Predictions of a model fitted to DFT for known or invented materials (not simulated directly)

a-Sn0.09Te0.61Se0.3 by ML-DFT (r2SCAN) (remark: a learned potential made the glass) -> static relative permittivity 28.2
BaYCuSe3 (No. 63) by ML-r2SCAN+rVV10 -> modulus of elasticity in shear 28.7 GPa